Surrogate-model predictions

Pm-3n V3Si(110) on P63/mmc TiSe(10-10) by ML-predicted r²SCAN+rVV10 → work of separation 3.08 J/m²
Ni3P (110) on LaMg (100) by ML-predicted r²SCAN+rVV10 → work of separation 2.85 J/m²
LaNi2 (111) on TiRu (111) by ML-predicted r²SCAN+rVV10 → work of separation 3.41 J/m²
Pnma Sb2Se3(101) on Fd-3m Ge(110) by ML-predicted r²SCAN+rVV10 → work of separation 0.73 J/m²
Os (10-10) on CuGaS2 (101) by ML-predicted r²SCAN+rVV10 (remark: this method failed a lab check: work of separation) → work of separation 2.16 J/m²
C49-structured HfSi2 (101) covered by Pd (001) by ML-predicted r²SCAN+rVV10 (remark: this method has passed no lab check, and failed one on pairs that react) → work of separation 4.41 J/m²
HfSi (210) on In (110) by ML-predicted r²SCAN+rVV10 → work of separation 1.48 J/m²
Cu3Al (100) on PbI2 (0001) [4H polytype] by ML-predicted r²SCAN+rVV10 (remark: this method failed a lab check: work of separation) → work of separation 0.31 J/m²
Tl(0001) on TiAl-ended Ti3AlN(001) (antiperovskite structure) by ML-predicted r²SCAN+rVV10 (remark: this method has passed no lab check, and failed one on pairs that react) → work of separation 1.56 J/m²
Rb2PtS2 (011) on SrMg2Bi2 (0001) by ML-predicted r²SCAN+rVV10 → work of separation 0.45 J/m²
PtIn2 (110) on TiB2 (0001) by ML-predicted r²SCAN+rVV10 → work of separation 3.6 J/m²
ZnSiN2 (010) on CsCuO (100) by ML-predicted r²SCAN+rVV10 → work of separation 0.91 J/m²
Zr (0001) on Zr5Al3C (10-10) by ML-predicted r²SCAN+rVV10 → work of separation 3.31 J/m²
β-MoTe2 (001) on Ni (110) by ML-predicted r²SCAN+rVV10 → work of separation 1.76 J/m²
Pb(111) on HfSi(111) (FeB structure) by ML-predicted r²SCAN+rVV10 (remark: this method has passed no lab check, and failed one on pairs that react) → work of separation 1.42 J/m²
P42/nmc Nb4O5(101) on Pm-3m NbO(100) by ML-predicted r²SCAN+rVV10 → work of separation 2.89 J/m²
DyH2 (111) on hexagonal GaN (0001)B by ML-predicted r²SCAN+rVV10 (remark: this method failed a lab check: work of separation) → work of separation 2.47 J/m²
I-43d Cu15Si4(100) on P41212 SiO2(001) by ML-predicted r²SCAN+rVV10 (remark: this method failed a lab check: work of separation) → work of separation 1.38 J/m²
Mo3Ge (100) on Ag (111) by ML-predicted r²SCAN+rVV10 → work of separation 2.49 J/m²
NbIr3 (110) on Mo (111) by ML-predicted r²SCAN+rVV10 → work of separation 5.98 J/m²
CaAgAs (10-10) on SrSe (100) by ML-predicted r²SCAN+rVV10 → work of separation 0.78 J/m²
Cu3Au (111) on BaCO3 (100) by ML-predicted r²SCAN+rVV10 (remark: this method failed a lab check: work of separation) → work of separation 0.71 J/m²
Pm-3m KTaO3(110) on P-31m CdAs2O6(10-11) by ML-predicted r²SCAN+rVV10 → work of separation 0.79 J/m²
Ti2GaN (0001) on monoclinic BiVO4 (010) by ML-predicted r²SCAN+rVV10 (remark: this method failed a lab check: work of separation) → work of separation 4.08 J/m²
Fm-3m Yb(110) on Fm-3m BaF2(110) by ML-predicted r²SCAN+rVV10 (remark: this method failed a lab check: work of separation) → work of separation 0.83 J/m²
YGe (010) on Sb2S3 (100) by ML-predicted r²SCAN+rVV10 (remark: this method failed a lab check: work of separation) → work of separation 1.4 J/m²
LuIr2 (111) on SnSe2 (0001) by ML-predicted r²SCAN+rVV10 (remark: this method failed a lab check: work of separation) → work of separation 3.01 J/m²
CdBr2 (0001) [4H polytype] on BAs (111)A by ML-predicted r²SCAN+rVV10 → work of separation 0.27 J/m²
ScAl3 (100) on HgI2 (001) by ML-predicted r²SCAN+rVV10 (remark: this method failed a lab check: work of separation) → work of separation 0.87 J/m²
tetragonal MoO2 (001) on Na2Se (110) by ML-predicted r²SCAN+rVV10 (remark: this method failed a lab check: work of separation) → work of separation 0.96 J/m²
MoP2 (010) on Bi (01-12) by ML-predicted r²SCAN+rVV10 → work of separation 0.71 J/m²
F-43m TiNiSn(100) on Pna21 BiInO3(110) by ML-predicted r²SCAN+rVV10 → work of separation 1.87 J/m²